Output of a DFT surrogate for known or invented materials

According to ML-DFT (r2SCAN), Y₂TiGa₂RuO₁₀ in #55 has an electronic permittivity by r2SCAN of 5.33.
At the ML-DFT (r2SCAN) level, the Ba impurity in Co at T = 500 K shows a free energy of segregation to grain boundaries of -2.22 eV.